Task: estimate the ML-r2SCAN+rVV10 result for triclinic KRbPrNdSe8 (space group P-1).
Answer: bulk modulus 29.4 GPa

Q: What does ML-r2SCAN+U give for monoclinic Co2V2O5(SeO3)2 (space group P21/m)?
A: The hole effective mass is 8.9 m_e.